# Approximate values from a learned model for possibly hypothetical materials (not simulated directly)

According to ML-r2SCAN, the (011) facet of lanthanum gallium copper oxide La2Ga2Cu8O11 (P21/c) has an ionization potential (IP) of 4.54 eV.
At the ML-r2SCAN level, the (01-11) surface of Ba5Mg2Zn3Si5O20 (P3121) shows an ionization potential (IP) of 5.25 eV.
At the ML-r2SCAN level, the (01-12) facet of zinc molybdenum fluoride Zn2MoF7 (R-3m) shows an ionization potential (IP) of 6.32 eV.
At the ML-r2SCAN+rVV10 level, the (01-15) surface of GeSi6C7 (R3) shows an ionization potential (IP) of 5.44 eV.